Task: estimate the ML-r2SCAN result for GaLa2Ge [P2_1/m, #11].
Answer: Fermi-level density of states 0.47 per eV per atom

Task: estimate the ML-r2SCAN result for ZnSc6P2Se3 [C2/m, #12].
Answer: Fermi-level density of states 0.34 per eV per atom

Q: What does ML-r2SCAN give for Ir2YNd2 [Immm, #71]?
A: The Fermi-level density of states is 0.7 per eV per atom.

Q: What does ML-r2SCAN give for Mo2V3Ni5B14C3 [P3m1, #156]?
A: The Fermi-level density of states is 0.31 per eV per atom.